At the ML-r²SCAN with HSE06 band edges level, Mg-site Li in MgSiO3 (magnesium metasilicate) in No. 15 (in the growth that favours it most) (remark: further charges may be stable) shows a formation energy with Fermi level in mid gap of -0.07 eV.
At the ML model of a dielectric-dependent hybrid with spin–orbit coupling level, β-Al1.5In0.5O3/β-AlIn0.5Ga0.5O3 on β-Ga2O3(010) (remark: this method failed a lab check) shows a hole barrier from the first layer into the second of -0.18 eV.
According to ML-r²SCAN, amorphous Si39B38Zr23 oxide (remark: a learned potential made the glass) has a static dielectric constant of 6.32.
According to ML-r²SCAN+rVV10, RuTeS in P21/c has a shear modulus of 93 GPa.
According to ML-G0W0 with spin-orbit coupling, MgAg2Se2 in No. 164 has an estimated band gap of 1.18 eV.
At the ML-HSE06 level, a (001)-oriented surface of W2PtRb5O10 in No. 62 (from the bulk band edges) shows an ionization energy of 4.77 eV.
According to ML-r²SCAN+rVV10, Mg (0001) deposited on N-terminated ε-TaN-type TaN (11−21) (remark: this method failed a lab check) has a work of separation of 2.10 J/m².
At the ML-r²SCAN and r²SCAN+rVV10 level, UPd3Cs2Se6 in No. 69 shows an electronic permittivity of 7.35.